| compound | space group | method | low-frequency dielectric constant |
|---|---|---|---|
| CsInO2 | #33 | ML-DFT-r2SCAN | 9.8 |
| strontium orthotitanate | #14 | ML-DFT-r2SCAN | 12.6 |
| Na4Tl3CoO8 | #2 | ML-r²SCAN+U | 17.1 |
| RbBa2Nb3O10 | #123 | ML-r²SCAN and r²SCAN+rVV10 | 96 |
| TlSeBr | #62 | ML-r²SCAN and r²SCAN+rVV10 | 22.2 |
| La2CeScB4O12 | #164 | ML-r²SCAN+U and HSE06 | 16.1 |
| YO(AsO3) | #54 | ML-r²SCAN and r²SCAN+rVV10 | 9.8 |
| C3H4N3ORbS3 | #2 | ML-r²SCAN and r²SCAN+rVV10 | 5.45 |
| zinc gallate | #141 | ML-r²SCAN+U and HSE06 | 10.7 |
| La3InSe6 | #18 | ML-DFT-r2SCAN | 20.5 |
| Bi3Y13O24 | #1 | ML-r²SCAN and HSE06 | 16.5 |
| La2ZrS5 | #62 | ML-DFT-r2SCAN | 21.2 |
| MgNi3(P2O7)2 | #139 | ML-r²SCAN+U and HSE06 | 8.3 |
| ordered Hg0.25Cd0.75S | #215 | ML-r²SCAN and r²SCAN+rVV10 | 11.3 |
| K16La3Hf3As3Br4O24 | #1 | ML-PBEsol+U | 10.9 |
| Ru2Si3 | P-4c2 | ML-DFT-r2SCAN | 84 |